Calculated results with some random noise added

monoclinic HfO2 (space group P21/c), Al on Hf's site next to La on Hf's site; approximate DFT-HSE06 (remark: the host may rearrange around Al_Hf–La_Hf(+1); a lower state of Al_Hf–La_Hf(+1) may be missing; the host may rearrange around Al_Hf–La_Hf(0)); charge-state transition level (+/0) referenced to the VBM 0.03 eV